Machine-learning estimates for possibly hypothetical materials:

We ran ML-r2SCAN on Cs2IrAgH6 (No. 164) and found that its electronic permittivity is 3.26.

We ran ML-HSE06 on Ba2NiWO6 (No. 87) and found that its electronic permittivity is 4.43.

When BiLaO3 (No. 14) is calculated with ML-HSE06, the electronic permittivity is 4.58.

When Ag8GeAs2S9 (No. 119) is calculated with ML-r2SCAN, the electronic permittivity is 8.4.